Estimated by a model fitted to DFT

When the 1NN complex of Cd occupying one Hf site with B substituting for Hf in polar orthorhombic HfO2 [Pca21] is calculated with surrogate HSE06 (remark: shallow levels aren't counted), the transition level below conduction band (+2/+1) is 5.76 eV.